Machine-learning estimates, not calculations

Pm-3m ScPt3(110) on P213 CoSi(110) by ML-estimated r²SCAN+rVV10 → work of separation 4 J/m²
R-3m NaLuS2(0001) on C2/c GdNbO4(22-1) by ML-estimated r²SCAN+rVV10 → work of separation 0.6 J/m²
Pd7Se4 (010) on Rb2Se3 (110) by ML-estimated r²SCAN+rVV10 (remark: this method failed a lab check: work of separation) → work of separation 0.8 J/m²
Ta (100) on PtIn2 (111) by ML-estimated r²SCAN+rVV10 → work of separation 3.2 J/m²
Pnma ZrGe(001) on C2/c Ta6S(001) by ML-estimated r²SCAN+rVV10 → work of separation 3.7 J/m²
Tc (10-10) on BP (100) by ML-estimated r²SCAN+rVV10 (remark: this method failed a lab check: work of separation) → work of separation 4.6 J/m²
ScPt (110) on HfSiO4 (101) by ML-estimated r²SCAN+rVV10 (remark: this method failed a lab check: work of separation) → work of separation 2.2 J/m²
NiAs (10-10) on Nb3B4 (101) by ML-estimated r²SCAN+rVV10 → work of separation 2.8 J/m²
Fe3Si (100) on Pt (100) by ML-estimated r²SCAN+rVV10 → work of separation 6.5 J/m²
I4/mcm Hf2Ge(112) on R-3c LaAlO3(0001) by ML-estimated r²SCAN+rVV10 (remark: this method failed a lab check: work of separation) → work of separation 2.3 J/m²
HgPo (100) on Ba2PdF6 (100) by ML-estimated r²SCAN+rVV10 (remark: this method failed a lab check: work of separation) → work of separation 0.5 J/m²
tetragonal MoO2 (001) on TaGe2 (10-10) by ML-estimated r²SCAN+rVV10 → work of separation 2.4 J/m²
SiGe (110) on GaP (110) by ML-estimated r²SCAN+rVV10 → work of separation 2.6 J/m²
ZrRh3 (110) on Cu2S (100) by ML-estimated r²SCAN+rVV10 (remark: this method failed a lab check: work of separation) → work of separation 2.4 J/m²
ZrW2 (111) on Cu (100) by ML-estimated r²SCAN+rVV10 → work of separation 4.2 J/m²
YB2 (11-20) on TaO2 (100) by ML-estimated r²SCAN+rVV10 → work of separation 1.7 J/m²
Pnma SrRuO3(010) on R-3m Sb(0001) by ML-estimated r²SCAN+rVV10 → work of separation 1 J/m²
K (100) on Pt (110) by ML-estimated r²SCAN+rVV10 → work of separation 2.1 J/m²
Sr3Sn2O7 (100) on RbH (100) by ML-estimated r²SCAN+rVV10 → work of separation 0.8 J/m²
I4/mcm Hf2Ge(112) on C2/m TaSb2(001) by ML-estimated r²SCAN+rVV10 → work of separation 3.4 J/m²
Nb3Ge (100) on Rh (100) by ML-estimated r²SCAN+rVV10 → work of separation 5.6 J/m²
Nb3B2 (111) on LaCu2 (10-10) by ML-estimated r²SCAN+rVV10 → work of separation 3.5 J/m²
FeAs2 (010) on Ca3V2O8 (201) by ML-estimated r²SCAN+rVV10 → work of separation 0.5 J/m²
Ru2B3 (10-12) on HfH2 (112) by ML-estimated r²SCAN+rVV10 → work of separation 3.4 J/m²
B13C2 (0001) on SiTe2 (0001) by ML-estimated r²SCAN+rVV10 → work of separation 1.7 J/m²
NiAs (10-11) on RuS2 (100) by ML-estimated r²SCAN+rVV10 (remark: this method failed a lab check: work of separation) → work of separation 1.5 J/m²
PdTe2 (0001) on AlP (111)A by ML-estimated r²SCAN+rVV10 (remark: this method failed a lab check: work of separation) → work of separation 0.6 J/m²
TaTe4 (100) on Cu (110) by ML-estimated r²SCAN+rVV10 → work of separation 1.3 J/m²
NbRh3 (100) on CaWO4 (001) by ML-estimated r²SCAN+rVV10 (remark: this method failed a lab check: work of separation) → work of separation 2 J/m²
Pnnm PtGe2(101) on Fm-3m KCl(100) by ML-estimated r²SCAN+rVV10 (remark: this method failed a lab check: work of separation) → work of separation 0.5 J/m²
FePt (101) on TlSbTe2 (10-14) by ML-estimated r²SCAN+rVV10 (remark: this method failed a lab check: work of separation) → work of separation 1.8 J/m²
CoSn (10-10) on TaTe2 (20-1) by ML-estimated r²SCAN+rVV10 → work of separation 1.1 J/m²